Within ML-r²SCAN, Ba6Sr2Ca3O13 (Cmm2) (at 300 K) is found to have a frequency below which heat is carried (90%) of 249 cm-1.
Within ML-r2SCAN+U, orthorhombic Ca₂FeScO₅ (Cmc2₁) (at 300 K) is found to have a frequency below which heat is carried (90%) of 273 cm-1.